Output of a DFT surrogate for real and hypothetical materials (not first-principles results):

formula  symmetry  system  theory  result
YMnGe$_2$O$_7$  Pbcn, #60  evaluated at temperature T = 300 K  ML-r2SCAN+U  isotope-pure lattice thermal conductivity (LTC) 4.3 W/mK
CeFe₄Sb₁₂  Im-3  at 300 K  ML-r2SCAN  isotope-pure lattice thermal conductivity (LTC) 3.7 W/mK
Hf3ThAs8O28  I-4  -  ML-r2SCAN  average lattice thermal conductivity κ$_L$ at 300 K without isotope scattering (Boltzmann transport equation, r2SCAN) 2.01 W/mK
LiVSi$_2$O$_6$ pyroxene  -  evaluated at temperature T = 300 K  ML-r2SCAN+U  isotope-pure lattice thermal conductivity (LTC) 7.2 W/mK
indium bismuth oxide InBiO$_3$  C2/c, #15  evaluated at temperature T = 300 K  ML-r2SCAN  isotope-pure lattice thermal conductivity (LTC) 2.37 W/mK
Ca$_3$WO$_6$ (tricalcium tungstate)  I4$_1$/amd, #141  evaluated at temperature T = 300 K  ML-r2SCAN  isotope-pure lattice thermal conductivity (LTC) 4.4 W/mK
CdAlAsO  P6$_3$mc, #186  evaluated at temperature T = 300 K  ML-r2SCAN  isotope-pure lattice thermal conductivity (LTC) 8.8 W/mK
RaCdSiS$_4$  Ama2, #40  evaluated at temperature T = 300 K  ML-r2SCAN  isotope-pure lattice thermal conductivity (LTC) 1.47 W/mK
Tl$_2$Ag(CO$_3$)$_2$  C2, #5  evaluated at temperature T = 300 K  ML-r2SCAN  isotope-pure lattice thermal conductivity (LTC) 0.70 W/mK
barium zirconium oxide Ba$_6$ZrO$_8$  Fm-3m, #225  -  ML-r2SCAN  average lattice thermal conductivity κ$_L$ at 300 K without isotope scattering (Boltzmann transport equation, r2SCAN) 1.78 W/mK
Li2Se2  P-1  -  ML-r2SCAN+rVV10  average lattice thermal conductivity κ$_L$ at 300 K without isotope scattering (Boltzmann transport equation, r2SCAN) 1.98 W/mK
SrHf$_4$(AsO$_4$)$_6$  R-3, #148  evaluated at temperature T = 300 K  ML-r2SCAN  isotope-pure lattice thermal conductivity (LTC) 0.86 W/mK
BaBe2(BO3)2  P212121  at 300 K  ML-r2SCAN  isotope-pure lattice thermal conductivity (LTC) 2.10 W/mK
potassium cesium antimonide KCs$_2$Sb  Fm-3m, #225  -  ML-r2SCAN+rVV10  average lattice thermal conductivity κ$_L$ at 300 K without isotope scattering (Boltzmann transport equation, r2SCAN) 0.61 W/mK
Be$_4$Si$_3$SnSb$_8$  I-42d, #122  evaluated at temperature T = 300 K  ML-r2SCAN+rVV10  isotope-pure lattice thermal conductivity (LTC) 34 W/mK
CsMoF7  Pa-3  -  ML-r2SCAN+rVV10  average lattice thermal conductivity κ$_L$ at 300 K without isotope scattering (Boltzmann transport equation, r2SCAN) 0.52 W/mK